Estimates, from a fitted model

# ML-estimated band gap E_g [electronvolts]; ML-estimated total thermal conductivity [W/(cm K)]
Cs0.96K0.04HS2O6F2, 7.61, 0.0101
Ce4Si3Se6O6, 2.42, 0.0192
HgSm2S4, 2.03, 0.0138
MoS1.66Se0.34, 1.84, 0.420
Nd0.75Pr0.25RhO3, 1.47, 0.0304
Bi1.59In0.41Se3, 0.58, 0.0055
Sr2La4H2O9, 4.96, 0.0182
SnCs2I5Cl, 1.48, 0.00389